Li2PaS3 [C2/m], (131) surface | ML-r²SCAN+D4 | ionization energy: 3.6 eV
BrCrI2 (001) [No. 12] | ML-r²SCAN+rVV10 | ionization energy: 6.2 eV
ZnB6TiO12 [R-3], (01-12) surface | ML-DFT (r2SCAN) | ionization energy: 8.1 eV
magnesium cyanamide (MgCN2) [No. 166], (10-11)-oriented surface | ML-DFT (r2SCAN) | ionization energy: 5.2 eV